| Crystal | Symmetry | Functional | Energy change on oxygen adsorption using the HSE06 hybrid functional with Grimme's D4 dispersion [eV] |
|---|---|---|---|
| IrRhCa$_2$O$_6$ (111) surface | No. 12 | an ML model of the study of adsorption in HSE06+D4 (starting from r2SCAN's structures) | 1.6 |